A fitted model's guesses for possibly hypothetical materials

With ML-r2SCAN+U, we obtain for U and Co on each other's sites in Co2UO5 (Pnma) (charge: 0) an energy to exchange two nearby atoms of 2.4 eV.
Calculations on amorphous Si:H (24 at.% H, ρ = 2.329 g/cm³) with ML-r2SCAN+rVV10 (remark: a learned potential made the glass) yield a Young's modulus of 104 GPa.
Calculations on a-HfO2 covered by crystalline Mo3NbC4, with 7 interfacial O atoms per nm² with ML-r²SCAN (remark: a learned potential made the glass; this method failed a lab check) yield an effective work function of 4.5 eV.
With ML-r²SCAN, we obtain for Cu2Ge5PbS10 (Pmn21) a mean electron effective mass of 0.6 electron masses.
With ML-r2SCAN+rVV10 with HSE06 band edges, we obtain for CaHCl(001) (P4/nmm) covered by TaN(10-10) (P-6m2) (remark: this method failed a lab check) an electron barrier of 3.4 eV.
With ML-r²SCAN, we obtain for the (1 1 0) LaBS3O12 surface (C2/c) an adsorption energy of H by r2SCAN of 1.0 eV.
With ML-r²SCAN, we obtain for the (0 1 3) Bi8TaSb7O32 surface (P-1) a surface energy of 1.0 J/m².
Calculations on HfAl4O8 (C2/c) with ML-HSE06 yield an electronic permittivity of 3.1.